Estimated by a model fitted to DFT

4H-SiC, +1 state of Fe_int by surrogate r2SCAN => migration barrier 2.35 eV